Estimates for ideal, clean interfaces

Formula; Method; Remark; Work of separation [J/m^2]
orthorhombic Ru₄Si₃(001)/trigonal Rb₂PtC₂(101̄0); ML-predicted r²SCAN+rVV10; this method failed a lab check: work of separation; 0.57
hexagonal vanadium aluminum carbide (0001)/C54 RuAl₂(111); ML-predicted r²SCAN+rVV10; this method failed a lab check: work of separation; 3.63
R-3m NaHoS2(10-14) on P42/nmc HfO2(001); ML-predicted r²SCAN+rVV10; -; 0.74
C49 zirconium disilicide (001)/hexagonal tantalum diboride (101̄1); ML-predicted r²SCAN+rVV10; -; 2.57
rhombohedral SmSI(0001)/cubic indium antimonide (111)A; ML-predicted r²SCAN+rVV10; -; 0.29
cubic BaMoO₃(111)/rhombohedral boron(101̄1); ML-predicted r²SCAN+rVV10; this method failed a lab check: work of separation; 3.27
Pb(001) on WSi2(001) (molybdenum disilicide structure); ML-predicted r²SCAN+rVV10; this method has passed no lab check, and failed one on pairs that react; 1.5
hexagonal zirconium diboride (101̄1)/rutile-type ruthenium dioxide (110); ML-predicted r²SCAN+rVV10; -; 3.16
Nb-ended niobium diboride (0001)–rhodium(001) interface; ML-predicted r²SCAN+rVV10; this method has passed no lab check, and failed one on pairs that react; 6.66
MAX-phase Zr₂InN(0001)/hexagonal beryllium(0001); ML-predicted r²SCAN+rVV10; -; 3.89
P42/mnm FeGa3(101) on Imma Zn2SnO4(010) [spinel (110)]; ML-predicted r²SCAN+rVV10; -; 3.13
hexagonal aluminum diboride (0001)/orthorhombic ruthenium diphosphide (010); ML-predicted r²SCAN+rVV10; this method failed a lab check: work of separation; 2.63
monoclinic niobium diarsenide (201̄)/trigonal Ag₂BaS₂(101̄1); ML-predicted r²SCAN+rVV10; this method failed a lab check: work of separation; 0.88
fcc copper(100)/L12 VRh₃(100); ML-predicted r²SCAN+rVV10; -; 3.93
cubic CoGa(111)/hexagonal Ta₂GaC(0001); ML-predicted r²SCAN+rVV10; -; 5.13
hexagonal chromium antimonide (101̄0)/tetragonal PdHg(111); ML-predicted r²SCAN+rVV10; -; 1.85
tetragonal tin dioxide (110)/cubic magnesium silicide (110); ML-predicted r²SCAN+rVV10; -; 1.78
P6422 TaSi2(10-10) on Pbam Pb3O4(100); ML-predicted r²SCAN+rVV10; this method failed a lab check: work of separation; 3.12
C2/m CoGe(100) on Pbcn MgNb2O6(110); ML-predicted r²SCAN+rVV10; this method failed a lab check: work of separation; 0.98
MoSi2-type OsAl₂(101)/chalcopyrite-type zinc tin antimonide (110); ML-predicted r²SCAN+rVV10; -; 2
hexagonal cadmium(0001)/Mn5Si3-type pentatitanium trisilicide (0001); ML-predicted r²SCAN+rVV10; -; 2.04
P-6m2 LiPd(10-11) on P63/mmc Ti2AlN(0001); ML-predicted r²SCAN+rVV10; -; 3.55
hexagonal tantalum disilicide (0001)/rhombohedral gallium oxide (0001); ML-predicted r²SCAN+rVV10; this method failed a lab check: work of separation; 1.79
monoclinic Ag₂ZnSiO₄(010)/orthorhombic scandium aluminate (001); ML-predicted r²SCAN+rVV10; -; 1.92